{"formula": "amorphous SiO2/HfO2 stack with a layer of radium oxide at a cation areal density of 3.6×10¹⁴ cm⁻²", "xc": "ML-r2SCAN", "remark": "a learned potential made the glass; this method failed a lab check; the HfO2 is largely crystalline", "V_t shift [V]": -1.120}
{"formula": "stack with a mixed oxide of thulium (75%) and samarium (25%) between amorphous SiO2 and amorphous HfO2", "xc": "ML-r2SCAN", "remark": "a learned potential made the glass; this method failed a lab check; the HfO2 is largely crystalline", "V_t shift [V]": -0.311}
{"formula": "amorphous SiO2/HfO2 with an oxide layer of 75% Zr and 25% Dy", "xc": "ML-r2SCAN", "remark": "a learned potential made the glass; this method failed a lab check; the HfO2 is largely crystalline", "V_t shift [V]": -0.156}
{"formula": "stack with a mixed oxide of aluminum (50%) and zirconium (50%) between amorphous SiO2 and amorphous HfO2", "xc": "ML-r2SCAN", "remark": "a learned potential made the glass; this method failed a lab check; the HfO2 is largely crystalline", "V_t shift [V]": 0.038}
{"formula": "amorphous SiO2/HfO2 gate stack with TmO_x dipole layer", "xc": "ML-r2SCAN", "remark": "a learned potential made the glass; this method failed a lab check; the HfO2 is largely crystalline", "V_t shift [V]": -0.244}
{"formula": "stack with a mixed oxide of ytterbium (75%) and boron (25%) between amorphous SiO2 and amorphous HfO2", "xc": "ML-r2SCAN", "remark": "a learned potential made the glass; this method failed a lab check; the HfO2 is largely crystalline", "V_t shift [V]": -0.228}
{"formula": "stack with a mixed oxide of samarium (75%) and actinium (25%) between amorphous SiO2 and amorphous HfO2", "xc": "ML-r2SCAN", "remark": "a learned potential made the glass; this method failed a lab check; the HfO2 is largely crystalline", "V_t shift [V]": -0.528}
{"formula": "stack with a mixed oxide of lutetium (50%) and sodium (50%) between amorphous SiO2 and amorphous HfO2", "xc": "ML-r2SCAN", "remark": "a learned potential made the glass; this method failed a lab check; the HfO2 is largely crystalline", "V_t shift [V]": -1.020}